## Zr2CoGa8 (P4/mmm)
ML-r2SCAN results
minimum plasma energy ħω_p: 3.37 eV

## Sc3Mg2AlB12 (P6/mmm)
ML-r2SCAN results
minimum plasma energy ħω_p: 3.22 eV

## orthorhombic Sr3Ni4Sn4 (Immm)
ML-r2SCAN results
minimum plasma energy ħω_p: 2.29 eV

## CaRhSi (Pnma)
ML-r2SCAN results
minimum plasma energy ħω_p: 2.64 eV